Estimates for ideal, clean interfaces

crystal, theory, remark, work of separation W_sep [J/m2]
Lu2WO6(101) covered by cubic HfO2(110), estimated r2SCAN+rVV10, -, 2.5
CuPd(110)–Ti-terminated Ti5Si3(10−11) interface, estimated r2SCAN+rVV10, "this method has passed no lab check, and failed one on pairs that react", 4.06
Ca2Si(001) covered by K3Bi(10-11), estimated r2SCAN+rVV10, -, 0.6
MgTiO3(0001) covered by TaB(001), estimated r2SCAN+rVV10, this method failed a lab check: work of separation, 1.86
Fd-3m YPt2(110) on Fd-3m NdPt2(110), estimated r2SCAN+rVV10, -, 3.87
orthorhombic BaTiO3(100) covered by HfSi2(010), estimated r2SCAN+rVV10, this method failed a lab check: work of separation, 2.34
Ga2AsP(100) [zincblende (110)] covered by CsF(100), estimated r2SCAN+rVV10, -, 0.23
BaMoO3(100) covered by Sn(100), estimated r2SCAN+rVV10, -, 1.13
Fm-3m NaF(100) on Fd-3m MgSc2S4(100), estimated r2SCAN+rVV10, -, 0.29
TiIr3(100) covered by YGe(001), estimated r2SCAN+rVV10, -, 3.77
Cu3Al(100) covered by NbGe2(10-10), estimated r2SCAN+rVV10, -, 2.44
LaN(100) covered by HoTl(111), estimated r2SCAN+rVV10, this method failed a lab check: work of separation, 1.4
fcc Co(110) covered by V2GaC(10-10), estimated r2SCAN+rVV10, -, 2.79
MgPdF6(0001) covered by WSi2(101), estimated r2SCAN+rVV10, this method failed a lab check: work of separation, 4.4
TiO2(110) [P42/mnm] covered by Li2PdO2(011), estimated r2SCAN+rVV10, -, 0.57
Fd-3m LaRh2(110) on Im-3m Nb(110), estimated r2SCAN+rVV10, -, 4.1
W2C(101) covered by hexagonal NbN(10-11), estimated r2SCAN+rVV10, -, 4.15
Ba(110)–BaWO4(001) interface, estimated r2SCAN+rVV10, this method failed a lab check: a work of adhesion's change between two substrates, 0.64
Fe(110)–N-terminated Ti3AlN(001) interface, estimated r2SCAN+rVV10, "this method has passed no lab check, and failed one on pairs that react", 3.67
K3As(0001) covered by BiTaO4(010), estimated r2SCAN+rVV10, -, 1.42
RbN3(001) covered by CuScS2(11-20), estimated r2SCAN+rVV10, -, 0.82
RbBr(100) covered by Co2FeAl(111), estimated r2SCAN+rVV10, this method failed a lab check: work of separation, 0.36
Au(100) covered by WN(10-12), estimated r2SCAN+rVV10, -, 3.86
KErTe2(10-11) covered by TaAs2(10-1), estimated r2SCAN+rVV10, this method failed a lab check: work of separation, 0.43